These calculated values have been blurred a little, so none is exact.

The entry for crystalline Nb3HfC4 on amorphous ZrO2 with 7 O/nm² between them (remark: a learned potential made the glass) records the approximate r2SCAN meta-GGA ideal work of separation with unrelaxed surfaces as 4.0 J/m^2.
For the Y-Y pair (Y_Hf–Y_Hf) in zircon-type HfSiO₄, we find the approximate HSE06 hybrid DFT complex binding energy (isolated defects minus complex) for (Y_Hf-Y_Hf)′′ formed from Y_Hf′ + Y_Hf′ to be -0.23 eV.
Within the approximate r2SCAN meta-GGA approximation, the upper-bound estimate of the (0 1 0) in-plane migration energy barrier for La migration by the interstitial mechanism in HfO2 (Pca21, polar orthorhombic, charge +3) (remark: In r2SCAN a form with the displaced host atom further from the guest, or the host further rearranged, lies up to 0.3 eV below the lowest compact form; The r2SCAN search in 96 sites also met a path whose top is at only about 2.9 eV) takes the value 3.69 eV.
The approximate HSE06 hybrid DFT value of the energy change on moving the impurity from bulk silicon to the interface for Na in an interfacial interstitial site of the Si₀.₅Ge₀.₅/Si(110) heterostructure (1.19·10¹⁴ at./cm²) (remark: the alloy is an ordered stand-in) is -0.27 eV.
For the hole barrier height for a ScAg/Ge(001) stack (remark: this method failed its lab check), the approximate r²SCAN with HSE06 band edges value is 0.6 eV.
Note on a Σ3(111) grain boundary in Cu with O for its tight atom, in a 7-fold cell: ΔE_seg per defect with approximate HSE06 (Ansatz, on a learned potential's structure, mesh ang: 32) is 0.3 eV.
The approximate HSE06 + SOC data give the electron injection barrier shift for the boron dopant replacing silicon at site 3 of atomic plane 3 (coordinated by 4 Si) at the interface between silicon and amorphous Ti₀.₅₀Si₀.₅₀, sample 7 as about 0.44 eV.
When the Zr-Zr pair (Zr_Ga–Zr_Ga) in monoclinic Ga₂O₃ is treated with approximate HSE06 hybrid DFT, the complex binding energy (isolated defects minus complex) for neutral defects is 0.14 eV.
